* Ti4NiMg2 (I4/mmm), (112) surface: ML-r2SCAN work function 3.7 eV
* AlN(0001)–ZrSi2 interface: ML-r2SCAN γ_int 1.8 J m-2
* SeOHf (P21/c), O vacancy: ML-HSE06 (remark: further charges may be stable) E(+/0) - E_VBM 1.8 eV
* amorphous iron-bismuth-silicon-phosphorus (57 at.% Fe, 19 at.% Bi, 7 at.% Si and 17 at.% P): ML-r2SCAN (remark: a learned potential made the glass) ΔEf 0.1 eV per atom